# Machine-learning estimates for materials that may not exist (not first-principles results)

compound	space group	case	method	barrier height for migration [eV]
MgTiO3	R-3	Mg migration by the interstitial mechanism, charge: 2, path: the easiest	ML-r²SCAN on a learned potential's paths	2.2
tetragonal Ru₃InSb₂	P4/mmm, tetragonal	interstitial ruthenium diffusion, path: the easiest	ML-r²SCAN on a learned potential's paths	0.7
tetragonal YCuS₂	I4̄2d, tetragonal	sulfur vacancy hopping, ion charge: -2, path: the easiest	ML-r²SCAN+rVV10 on a learned potential's paths	0.7
triclinic CoP₄	P1̄, triclinic	phosphorus vacancy hopping, path: the easiest	ML-r²SCAN on a learned potential's paths	1.1